Machine-learning estimates, not calculations

crystal, theory, work of separation [J/m²]
film of I4/mmm OsAl2(001) on Imm2 SrSi6N8(100), ML-r2SCAN+rVV10, 2.4
film of I4_1/amd TbPO4(100) on I-42d AgGaTe2(101), ML-r2SCAN+rVV10, 0.4